crystal  functional  remark  estimated Tauc gap energy E_T [eV]
glassy Al-Ti-La-O (cation ratio Al:Ti:La = 73:16:11)  ML-r2SCAN with HSE06's shift  a learned potential made the glass; this method failed a lab check  4.52
glassy Nb-Ti-Ta-O (cation ratio Nb:Ti:Ta = 64:25:11)  ML-r2SCAN with HSE06's shift  a learned potential made the glass; this method failed a lab check  4.13
amorphous Sb29Te60Se11  ML-r2SCAN with HSE06's shift  a learned potential made the glass; this method failed a lab check  0.61
amorphous Hf65Y14Al12La9 oxide  ML-r2SCAN with HSE06's shift  a learned potential made the glass; this method failed a lab check  5.57
glassy nickel-selenium-sulfur (28 at.% Ni, 55 at.% Se and 17 at.% S)  ML-r2SCAN with HSE06's shift  a learned potential made the glass; this method failed a lab check  1.54
glassy Sr-doped Lu₂O₃ (11 cation % Sr)  ML-r2SCAN with HSE06's shift  a learned potential made the glass; this method failed a lab check  4.84
amorphous Si67Ba33 oxynitride with 85% N  ML-r2SCAN with HSE06's shift  a learned potential made the glass; this method failed a lab check  3.66
amorphous Co56Si33Ti11 oxide  ML-r2SCAN with HSE06's shift  a learned potential made the glass; this method failed a lab check  4.15
glassy silicon-arsenic-tellurium (17 at.% Si, 5 at.% As and 78 at.% Te)  ML-r2SCAN with HSE06's shift  a learned potential made the glass; this method failed a lab check  0.80
glassy Hf-Al-La-O (cation ratio Hf:Al:La = 55:31:14)  ML-r2SCAN with HSE06's shift  a learned potential made the glass; this method failed a lab check  5.69
glassy germanium-antimony-selenium-sulfur (4 at.% Ge, 18 at.% Sb, 59 at.% Se and 19 at.% S)  ML-r2SCAN with HSE06's shift  a learned potential made the glass; this method failed a lab check  1.46
glassy Al-P-Zr-La-O (cation ratio Al:P:Zr:La = 61:18:15:6)  ML-r2SCAN with HSE06's shift  a learned potential made the glass; this method failed a lab check  5.86
glassy tin-germanium-antimony-selenium (14 at.% Sn, 33 at.% Ge, 18 at.% Sb and 35 at.% Se)  ML-r2SCAN with HSE06's shift  a learned potential made the glass; this method failed a lab check  0.43
amorphous Sb18S48Te34  ML-r2SCAN with HSE06's shift  a learned potential made the glass; this method failed a lab check  0.84
amorphous As42Te31S27  ML-r2SCAN with HSE06's shift  a learned potential made the glass; this method failed a lab check  0.99
glassy Bi-Ti-B-O (cation ratio Bi:Ti:B = 37:36:27)  ML-r2SCAN with HSE06's shift  a learned potential made the glass; this method failed a lab check  3.81
glassy Si₂₂.₆Al₁₇.₈O₃₅.₂N₂₄.₄  ML-r2SCAN with HSE06's shift  a learned potential made the glass; this method failed a lab check  5.24
amorphous Te87B13 oxide  ML-r2SCAN with HSE06's shift  a learned potential made the glass; this method failed a lab check  3.57
amorphous Co41Al33Si26 oxynitride with 5% N  ML-r2SCAN with HSE06's shift  a learned potential made the glass; this method failed a lab check  4.47
glassy W₃₀.₈O₂₂.₈N₄₆.₄  ML-r2SCAN with HSE06's shift  a learned potential made the glass; this method failed a lab check  2.73
amorphous Si89Hf11 oxide  ML-r2SCAN with HSE06's shift  a learned potential made the glass; this method failed a lab check  6.68
amorphous Ge54As4S31Se11  ML-r2SCAN with HSE06's shift  a learned potential made the glass; this method failed a lab check  0.69
glassy La-Al-Ge-O (cation ratio La:Al:Ge = 42:42:16)  ML-r2SCAN with HSE06's shift  a learned potential made the glass; this method failed a lab check  5.59
amorphous Si62Al34B4 oxynitride with 46% N  ML-r2SCAN with HSE06's shift  a learned potential made the glass; this method failed a lab check  5.20
glassy Nb/Ga/Zr-doped TiO₂ (13 cation % Nb, 7 cation % Ga and 4 cation % Zr)  ML-r2SCAN with HSE06's shift  a learned potential made the glass; this method failed a lab check  4.05
glassy Te-Zr-Sr-O (cation ratio Te:Zr:Sr = 56:25:19)  ML-r2SCAN with HSE06's shift  a learned potential made the glass; this method failed a lab check  3.84
glassy arsenic-antimony-selenium (33 at.% As, 31 at.% Sb and 36 at.% Se)  ML-r2SCAN with HSE06's shift  a learned potential made the glass; this method failed a lab check  0.84
glassy Ti-Hf-Ta-O (cation ratio Ti:Hf:Ta = 56:42:2)  ML-r2SCAN with HSE06's shift  a learned potential made the glass; this method failed a lab check  4.15
amorphous In57Si18Te21As4  ML-r2SCAN with HSE06's shift  a learned potential made the glass; this method failed a lab check  0.38
amorphous In15As44S41  ML-r2SCAN with HSE06's shift  a learned potential made the glass; this method failed a lab check  1.35
glassy Hf₃₂.₄Al₁₁.₄O₅.₁N₅₁.₂  ML-r2SCAN with HSE06's shift  a learned potential made the glass; this method failed a lab check  2.95
glassy germanium-antimony-tellurium (33 at.% Ge, 31 at.% Sb and 36 at.% Te)  ML-r2SCAN with HSE06's shift  a learned potential made the glass; this method failed a lab check  0.31